Mg$_{2}$Al$_{3}$Be (#166) | ML-r2SCAN | energy of the lowest plasmon mode 14.3 eV